# Properties predicted by machine learning for possibly hypothetical materials

ML-r²SCAN and r²SCAN+rVV10 run on Sb2S3 (C2/m) finished: ε∞ = 9.9